ordered Sr1.5Ca0.5BiI (P21/c); ML-HSE06+D3; estimated VBM–CBM gap 1.49 eV
(101)-oriented Co2RuGa3 surface (P4/mmm); an ML model of the study of adsorption in HSE06+D4 (starting from r2SCAN's structures); adsorption energy ΔE_H calculated with HSE06+D4 -0.86 eV